cubic ordered Zr0.75Ti0.25C(110) slab (space group Pm-3m, No. 221) by ML-RPBE -> adsorption energy of N by RPBE -0.99 eV
Fe5Ni4 (space group I4/mmm), (301) surface by an ML model of the study of adsorption in HSE06 (starting from r2SCAN's structures) -> adsorption energy of O by HSE06 -0.63 eV
C15 LaIr2(100) slab by ML-r²SCAN -> adsorption energy of H by r2SCAN -0.99 eV
orthorhombic Ti2BiMoO6(100) slab (space group Pmm2, No. 25) by ML-r²SCAN -> adsorption energy of H2O by r2SCAN -0.93 eV
Mg12Sb12Te3As16 (space group P-3m1), (0001) surface by ML-RPBE -> adsorption energy of H by RPBE 0.41 eV
Er3Ag4Sn4 (space group Immm), (015) surface by an ML model of the study of adsorption in HSE06 (starting from r2SCAN's structures) -> adsorption energy of NH2 by HSE06 -1.04 eV
RaSr2P2 (space group P-3m1), (0001) surface by ML-r²SCAN -> adsorption energy of O by r2SCAN 0.04 eV
hexagonal Re2OsC(0001) slab (space group P6_3/mmc, No. 194) by ML-RPBE -> adsorption energy of H by RPBE -0.56 eV
tetragonal RuPd4(001) slab (space group I4/m, No. 87) by ML-RPBE -> adsorption energy of N by RPBE 0.30 eV
trigonal NaMg2S2(01-11) slab (space group P-3m1, No. 164) by ML-r²SCAN -> adsorption energy of H by r2SCAN -0.10 eV
monoclinic SrMgZr4Ti4N10(010) slab (space group C2/m, No. 12) by ML-RPBE -> adsorption energy of CO by RPBE -0.89 eV
LaPdAu11 (space group C2/m), (20-1) surface by ML-RPBE -> adsorption energy of O by RPBE 0.86 eV
monoclinic Ag5SbO4(31-1) slab (space group C2/m, No. 12) by an ML model of the study of adsorption in HSE06+D4 (starting from r2SCAN's structures) -> adsorption energy of S by HSE06+D4 -0.31 eV
trigonal Ta3RhGe2C(11-20) slab (space group P3m1, No. 156) by an ML model of the study of adsorption in HSE06 (starting from r2SCAN's structures) -> adsorption energy of C by HSE06 1.71 eV
hexagonal RaPt(11-20) slab (space group P6_3/mmc, No. 194) by ML-RPBE -> adsorption energy of O by RPBE -0.24 eV
HfMoN (space group P4/nmm), (001) surface by an ML model of the study of adsorption in HSE06 (starting from r2SCAN's structures) -> adsorption energy of CO by HSE06 -0.64 eV
orthorhombic TaAsO5(110) slab (space group Cmcm, No. 63) by an ML model of the study of adsorption in HSE06+D4 (starting from r2SCAN's structures) -> adsorption energy of OH by HSE06+D4 2.20 eV
rhombohedral CaGe3C2N2(01-18) slab (space group R-3m, No. 166) by ML-RPBE -> adsorption energy of H by RPBE -0.80 eV
IrAl6Ge2 (space group P-62m), (10-10) surface by ML-RPBE -> adsorption energy of O by RPBE -1.66 eV
orthorhombic Mg3CuO(021) slab (space group Cmcm, No. 63) by ML-BEEF-vdW, on RPBE's structures -> adsorption energy of H by BEEF-vdW -0.38 eV
trigonal SrTiV2O8(11-22) slab (space group P312, No. 149) by ML-RPBE -> adsorption energy of OH by RPBE 1.82 eV
monoclinic Zr4N3(10-1) slab (space group C2/m, No. 12) by an ML model of the study of adsorption in HSE06 (starting from r2SCAN's structures) -> adsorption energy of HCOO by HSE06 -3.18 eV
monoclinic Fe2Ti2C3(001) slab (space group C2/m, No. 12) by an ML model of the study of adsorption in HSE06+D4 (starting from r2SCAN's structures) -> adsorption energy of N by HSE06+D4 -0.81 eV
V5As4 (space group I4/m), (100) surface by an ML model of the study of adsorption in HSE06 (starting from r2SCAN's structures) -> adsorption energy of OH by HSE06 -0.74 eV
SrP3O8 (space group C2/m), (11-2) surface by an ML model of the study of adsorption in HSE06+D4 (starting from r2SCAN's structures) -> adsorption energy of CO by HSE06+D4 -0.53 eV
hexagonal YPb2(0001) slab (space group P6_222, No. 180) by an ML model of the study of adsorption in HSE06 (starting from r2SCAN's structures) -> adsorption energy of S by HSE06 -2.07 eV
triclinic Cu3AsO6(001) slab (space group P-1, No. 2) by ML-RPBE -> adsorption energy of CH3 by RPBE 0.27 eV
Zr2Nb2N3 (space group C2/m), (001) surface by an ML model of the study of adsorption in HSE06 (starting from r2SCAN's structures) -> adsorption energy of N by HSE06 -2.04 eV
hexagonal ZnSe(11-20) slab (space group P6_3mc, No. 186) by an ML model of the study of adsorption in HSE06 (starting from r2SCAN+rVV10's structures) -> adsorption energy of CO by HSE06 -0.23 eV
HfZr2N2 (space group C2), (021) surface by ML-RPBE -> adsorption energy of N by RPBE -2.92 eV
rhombohedral La2Sc3TiN6(10-14) slab (space group R-3m, No. 166) by an ML model of the study of adsorption in HSE06+D4 (starting from r2SCAN's structures) -> adsorption energy of S by HSE06+D4 -2.19 eV
TiTaN (space group P3m1), (01-11) surface by ML-RPBE -> adsorption energy of H by RPBE -1.15 eV